Estimates, from a fitted model

Columns: ML-estimated high-frequency dielectric constant; ML-estimated band gap [eV]; ML-estimated bulk modulus [GPa]; ML-estimated highest zone-centre phonon frequency [cm⁻¹]; ML-estimated dielectric constant
Tm6CrIrSO15: 3.87 2.57 152 950 13.4
PdNCl: 6.7 1.56 27.3 1100 8.1
Ga3Ba4ClO8: 3.30 4.30 79 760 11.9
TiTe4Zn2: 10.2 0.71 28.2 280 16.5
Fe1.95In0.05O3: 6.6 2.18 207 650 22.3
Co2VClO4: 4.27 2.11 77 880 8.3
Cr5Bi3O12: 5.7 1.66 125 740 21.2
BGe3F9: 2.43 5.65 14.1 920 11.4
CeFe4Ni3As18: 22.4 0.13 115 320 30.6
Co3S3O8: 3.47 3.80 76 1100 7.5
Rb2PbSe3: 5.1 1.24 15.7 220 9.7
Ga2GeBr6Cl4: 3.19 3.75 10.6 400 4.86
BaFe2Ti2O8: 5.1 2.16 127 840 27.4
NiEu2PdO5: 6.3 1.85 155 600 15.9
AgCSeO5: 3.16 3.60 34.8 1400 8.2
In0.24Ga0.76N: 5.4 2.49 175 700 10.5